Please note that all values here are machine-learned estimates of the indicated method's results, not actual calculations or measurements. Some random noise has been added.

For the relaxed film-substrate work of separation of the NiAl(110)-on-LaScO3(100) (orthorhombic perovskite structure) interface carrying 0.31 ML of N (remark: this method failed a lab check: a work of adhesion's change between two substrates), ML-r2SCAN+rVV10 yields about 2.16 J/m2.
The ML-r2SCAN relaxed work of separation for the Al(001)/ζ-Fe2N-type Mo2C(110) boundary decorated with Al impurities at 8.4e14 cm⁻² (remark: not checked against measurements) is 1.91 J/m2.
The interfacial work of separation (both surfaces relaxed, impurity retained by the one that binds it more strongly) that ML-r2SCAN assigns to the Pt(001)/RuO2(110) (rutile structure) interface after the addition of Cl at a dose of 1.1e15 cm^-2 (remark: not checked against measurements) is 0.9 J/m2.
Based on ML-r2SCAN+rVV10, the relaxed separation energy per unit area for the Sc(0001)/B-ended ZrB2(0001) (aluminium diboride structure) interface with 4.9 N atoms per square nanometre (remark: this method has passed no lab check, and failed one on pairs that react) is estimated at 5.41 J/m².
[ML-r2SCAN] The relaxed separation work (lower of the values for leaving the impurity on the film or on the substrate) for V(110) deposited over a sheet density of 8.8e14 N atoms per cm² on bixbyite-type Y2O3(110) (remark: not checked against measurements) is 1.1 J/m2.
Property: work of separation; system: Pd-ended delafossite-type PdCoO2(0001) coated with Pt(001), with 9.7e14 atoms/cm² of O at the boundary (remark: this method has passed no lab check, and failed one on pairs that react); ML-r2SCAN+rVV10 value: 3.04 J/m2.
The ML-r2SCAN+rVV10 number for the work of separation after relaxation of the Rh(111)/X1 oxyorthosilicate-type La2SiO5(100) junction incorporating 1/3 ML of N (remark: this method failed a lab check: a work of adhesion's change between two substrates) is 0.82 J/m².
As for the Pt(111)/rutile-type GeO2(101) boundary decorated with O at 0.31 monolayer coverage (remark: not checked against measurements), the separation energy per unit area (after relaxation, impurity kept on the side that minimizes the energy) with ML-r2SCAN comes out at about 0.4 J/m2.
ML-r2SCAN+rVV10 relaxed separation energy per unit area for the In(101)/rock salt-type ZrC(110) boundary decorated with 1/4 ML of S (remark: this method has passed no lab check, and failed one on pairs that react): 2.11 J/m2.
